Rough figures, taken from calculations and perturbed at random.

In this work, the transition level ε(1+/0) measured from the VBM for Be_Ga in monoclinic Ga₂O₃ at the approximate DFT-r2SCAN level is about 0.02 eV.
At the approximate r2SCAN with HSE06 band edges level, the electron barrier height for the InAlAs₂(001)/VAu₂ interface (remark: this method failed its lab check) is 0.87 eV.
The short answer is that the approximate r2SCAN+rVV10 with HSE06 band edges Ec(ZnGeN₂) - Ec(SnWO₄) for SnWO₄(010) covered by ZnGeN₂(010) is about 0.82 eV.
The approximate DFT-HSE06 prediction for the metastable transition level ε(0/1-) measured from the VBM of Ga on Si's site next to interstitial H in alpha-quartz SiO2 (P3221) is 7.73 eV.
[approximate DFT-r2SCAN] The diffusion activation energy for diffusion of the Ti_Pt-V_Pt complex in fcc Pt (Fm-3m) (remark: The lowest form has the vacancy as far from the guest as the definition allows, so they may repel, and be kept together only by the definition) is 1.81 eV.
In the approximate DFT-HSE06 description of a W_In-Hᵢ pair in c-In₂O₃, the E_bind (neutral defects, > 0 is attractive) is about -1.06 eV.
